Output of a DFT surrogate for possibly hypothetical materials

We ran ML-r2SCAN+rVV10 on NiS2 in bilayer form (remark: this method failed a lab check) and found that its work of separation is 0.448 J/m².
We ran ML-r2SCAN, quasi-harmonic to first order on K1 Nb3 O8 (P21/c) and found that its mean linear thermal expansion at 300 K by r2SCAN is 9.1 10⁻⁶/K.
We ran ML-r²SCAN on LiBa2(OH)7 (C2/c) and found that its electronic permittivity is 2.74.
When the interface between palladium(111) and strontium hafnate (001) is calculated with ML-r2SCAN+rVV10 (remark: this method failed a lab check), the work of separation is 1.41 J/m².
When Co1 O6 Sr3 Zn1 (P-1) is calculated with ML-r2SCAN+U, the shear modulus is 58 GPa.
When a zirconium nitride (100) contact to monolayer palladium diselenide is calculated with ML-r2SCAN+rVV10, the unrelaxed work of separation is 3.03 J/m².
We ran ML-r2SCAN+rVV10 on the (001) surface plane of Cd8 Mg5 Sb26 (F222) and found that its ionization potential is 4.71 eV.
We ran ML-HSE on the (0001) surface plane of B2 F8 In1 K1 (P-3) (from the bulk band edges) and found that its ionization potential is 7.25 eV.
When amorphous As15Ge7Se53S25 is calculated with an ML model of a learned potential, the density is 3.60 g/cm³.
We ran ML-r2SCAN+U and HSE06 on Ca2Co2NiF15 (I422) and found that its electronic permittivity is 2.66.
When Ca3 Hg1 O5 Sn1 (C2/m) is calculated with ML-r²SCAN, the static dielectric constant is 15.1.
We ran ML-r2SCAN+rVV10 on amorphous B83N17 at 2.156 g/cm³ (remark: a learned potential made the glass) and found that its Young's modulus is 252 GPa.
When Ca2 O6 Rh1 Sc1 (P21/c) is calculated with ML-r²SCAN, the shear modulus is 79 GPa.
We ran ML-r²SCAN on a MoNi3 contact to InAlAs2(110) and found that its interface energy is 0.88 J/m².
We ran ML-r²SCAN on the (20-1) surface plane of Ge3 Mo1 N4 (C2) and found that its surface energy is 0.83 J/m².
We ran ML-r²SCAN on a crystalline ZrTa gate on amorphous alumina (remark: a learned potential made the glass) and found that its unrelaxed work of separation is 3.72 J/m².